These notes report only estimates from a machine-learned model of what the named methods would give, not calculations or measurements. Some random noise has been added.

For a S–Pd defect pair (S_O–Pd_Ti) in antiferrodistortive strontium titanate, surrogate HSE06 gives the binding energy (positive if they attract) (between neutral defects) as 1.2 eV.
The surrogate r2SCAN result for the dopant segregation energy (best interface site relative to the semiconductor interior, negative if the interface is preferred) of an interface between Mo3Ge and SiGe(110) containing a single arsenic atom replacing Si (remark: an idealized interface) is -1.0 eV.
Next is an overlayer of Pt(001) on ZnO(10-10) with 7.2 atoms/nm² of sulfur at the buried interface (remark: not checked against measurements), where surrogate r2SCAN puts the relaxed work of separation (cost per unit area of detaching the film, with the impurity on the more favourable face) at 0.2 J m-2.
System: the interface between Cu(001) and Al-terminated V2AlC(0001) containing 7.0 fluorine atoms per square nanometre (remark: not checked against measurements); functional: surrogate r2SCAN; work of adhesion (energy per area to part the interface into relaxed surfaces, leaving the impurity where the energy is lower): 1.0 J m-2.
The predicted relaxed work of separation (cost per unit area of detaching the film, with the impurity on the more favourable face) for the Mo(110)/Mo-terminated SrMoO3(001) interface after the addition of 11.2 atoms/nm² of zirconium (remark: this method has passed no lab check, and failed one on pairs that react), using surrogate r²SCAN+rVV10, is 3.3 J m-2.
The surrogate r2SCAN segregation energy (energy change on moving the dopant from inside the semiconductor to its most stable interface site) for a substitutional aluminum atom at an interface site in the Ti5Sn3/Si(001) stack (remark: an idealized interface) is -1.63 eV.
Here the interstitial trapping energy for the S3V complex in elemental silicon after capturing an extra nitrogen atom between lattice sites (remark: all defects neutral) is given by surrogate HSE06 as 1.84 eV.
In this work, the binding energy (neutral defects, isolated defects minus complex) for a Ni–Ba defect pair (Ni_Ge–Ba_Si) in zincblende SiGe (F-43m, no. 216, ordered alloy) at the surrogate HSE06 level is 1.6 eV.
Note on an extra nickel atom between lattice sites trapped by a vacancy with three Sn on neighbouring lattice sites in Si-I (remark: all defects neutral): incremental interstitial binding energy with surrogate HSE06 is about 1.8 eV.
We consider a dopant-vacancy complex of composition Zn3PV in α-germanium (remark: all defects neutral), for which the surrogate HSE06 overall binding energy is 3.9 eV.
Evaluating the relaxed work of adhesion for Pb(111) on MgO(110) with fluorine at a dose of 1.3e15 cm^-2 between them (remark: this method failed a lab check: a work of adhesion's change between two substrates) with surrogate r²SCAN+rVV10 gives about 2.56 J m-2.
In the case of a Li$_\text{Ge}$-Zn$_\text{Ge}$ pair in quartz-type GeO$_{2}$, the complex binding energy for neutral defects (energy released on pairing) from surrogate HSE06 is 3.4 eV.
For reference, the surrogate HSE06 pairing energy (energy released on pairing) for neutral pair from neutral constituents for a defect pair of a vacancy and a Nb interstitial defect in Si is 2.4 eV.
Result for the Al(001)/β-gallia-structured Ga2O3(010) stack with 10.2 atoms/nm² of carbon between the layers (remark: not checked against measurements), surrogate r2SCAN level, relaxed film-substrate work of separation: 1.2 J m-2.
In the case of Na(110) on TaB(111) with 2.5e14 sulfur atoms per square centimetre trapped beneath the film (remark: this method has passed no lab check, and failed one on pairs that react), the relaxed work of separation from surrogate r²SCAN+rVV10 is 1.6 J m-2.
Checked the surrogate HSE06 pairing energy (energy cost of separating the pair) for neutral pair from neutral constituents for the (Zr(Ti)–Sc(i)) defect complex in anatase (titanium dioxide) and got about 0.49 eV.
